These calculated values have been blurred a little, so none is exact.

Q: What is the approximate r²SCAN unrelaxed W_ad for the largely disordered Au₃Hf/HfSiO₄ interface, with 4.5 interfacial O atoms per nm² (remark: a learned potential made the glass)? A: 2.2 J/m2.
For reference, the approximate r2SCAN+rVV10 work per unit area to rigidly separate the interface for a Mg(0001) contact to Sb₂Te₃ monolayer is about 0.63 J/m2.
The unrelaxed W_ad that approximate r²SCAN assigns to the crystalline WAlC₂/ZrO₂ interface (remark: a learned potential made the glass) is 2.50 J/m2.
Note on a Zn(0001) contact to arsenene monolayer: work per unit area to rigidly separate the interface with approximate r2SCAN+rVV10 is about 0.19 J/m2.
The approximate r²SCAN value of the unrelaxed W_ad for the crystalline Ti₃WN₄/Al₂O₃ interface, with 7 interfacial O atoms per nm² (remark: a learned potential made the glass) is about 3.98 J/m2.
The table lists the approximate r²SCAN unrelaxed W_ad for the Fe₃Al/SiO₂ interface (remark: a learned potential made the glass) as 0.8 J/m2.
